Values estimated by a neural network for real and hypothetical materials (not calculations)

AlBa2FP2 (Pnma, orthorhombic), 300 K by ML-DFT (r2SCAN) => isotopically pure lattice thermal conductivity 3.3 W/(m K)
platinum tin oxide PtSn3O8 (Immm, orthorhombic), temperature: 300 by ML-DFT (r2SCAN) => mean lattice thermal conductivity with one isotope of each element at 300 K by the Boltzmann equation in r2SCAN 37 W/(m K)
KPuSeTe (P2_1, monoclinic), 300 K by ML-r2SCAN+rVV10 => isotopically pure lattice thermal conductivity 1.62 W/(m K)
Al4Bi4C3O24Pt (P2/m, monoclinic), 300 K by ML-DFT (r2SCAN) => isotopically pure lattice thermal conductivity 3.9 W/(m K)
Ag2BO4Tl (P-3m1, trigonal), 300 K by ML-DFT (r2SCAN) => isotopically pure lattice thermal conductivity 3.03 W/(m K)
BeF10GdInKRb (P2_1/m, monoclinic), 300 K by ML-DFT (r2SCAN) => isotopically pure lattice thermal conductivity 0.90 W/(m K)
KCeNbO5 (C2/c), at 300 K by ML-DFT (r2SCAN) => isotopically pure lattice thermal conductivity 1.94 W/(m K)
calcium tin nitride CaSn6N8 (Imm2, orthorhombic) by ML-DFT (r2SCAN) => mean lattice thermal conductivity with one isotope of each element at 300 K by the Boltzmann equation in r2SCAN 11.1 W/(m K)